Compound & Method & Remark & Electron barrier from the first layer into the second [eV] \\
\hline
interface of AlAs$_{1-x}$P$_x$ (x = 0.0625) with In$_{0.0625}$Al$_{0.3125}$Ga$_{0.625}$As on a (001) GaAs substrate & ML-HSE06+SOC & this method failed a lab check & 0.12 \\
interface of In$_x$Ga$_{1-x}$As (x = 0.6875) with AlAs$_{1-x}$N$_x$ (x = 0.9375) on a (001) In$_{0.625}$Ga$_{0.375}$As substrate & ML-HSE06+SOC & this method failed a lab check & 1.44 \\
ZnSe0.6875Te0.3125/Al0.5625Ga0.4375As0.1875P0.8125 on InP(001) & ML-HSE06+SOC & this method failed a lab check & -0.19 \\
In0.6875Al0.3125As0.5625P0.4375/In0.75Ga0.25P on InP(001) & ML-HSE06+SOC & this method failed a lab check & -0.10 \\
interface of GaAs$_{1-x}$Sb$_x$ (x = 0.125) with Ge on a (001) InP substrate & ML-HSE06+SOC & this method failed a lab check & -0.04 \\
interface of Zn$_x$Cd$_{1-x}$Se (x = 0.4375) with Cd$_{0.3125}$Mg$_{0.6875}$Se$_{0.5}$Te$_{0.5}$ on a (001) ZnTe substrate & ML-HSE06+SOC & this method failed a lab check & 0.78 \\
interface of Al$_x$Ga$_{1-x}$As (x = 0.0625) with Al$_{0.25}$Ga$_{0.75}$As$_{0.25}$P$_{0.75}$ on a (001) GaAs substrate & ML-HSE06+SOC & this method failed a lab check & 0.06 \\
interface of GaAs$_{1-x}$Sb$_x$ (x = 0.6875) with Al$_x$Ga$_{1-x}$Sb (x = 0.9375) on a (110) GaAs substrate & ML-HSE06+SOC & this method failed a lab check & -0.19 \\
interface of In$_x$Al$_{1-x}$P (x = 0.3125) with Hg$_{0.1875}$Zn$_{0.375}$Mg$_{0.4375}$S on a (001) GaAs substrate & ML-HSE06+SOC & this method failed a lab check & -0.22 \\
In0.0625Ga0.9375Sb/In0.875Ga0.125As on InAs0.375P0.625(001) & ML-HSE06+SOC & this method failed a lab check & -0.95 \\
GaAs0.3125P0.6875/GaAs0.125P0.875 on InAs(001) & ML-HSE06+SOC & this method failed a lab check & -0.02 \\
In0.625Al0.1875Ga0.1875Sb/InSb on InAs(001) & ML-HSE06+SOC & this method failed a lab check & -0.21 \\
interface of In$_x$Al$_{1-x}$N (x = 0.125) with In$_{0.125}$Al$_{0.75}$Ga$_{0.125}$N on a (0001) GaN substrate & ML-HSE06+SOC & this method failed a lab check & -0.16 \\
interface of In$_{0.1875}$Al$_{0.1875}$Ga$_{0.625}$As with Zn$_x$Cd$_{1-x}$S (x = 0.4375) on a (001) ZnSe substrate & ML-HSE06+SOC & this method failed a lab check & -0.30 \\
interface of Si$_{1-x}$Ge$_x$ (x = 0.125) with Si$_{1-x}$Ge$_x$ (x = 0.6875) on a (001) Si substrate & ML-HSE06+SOC & this method failed a lab check & 0.21 \\
interface of In$_x$Al$_{1-x}$Sb (x = 0.1875) with GaAs on a (001) GaSb substrate & ML-HSE06+SOC & this method failed a lab check & -1.15 \\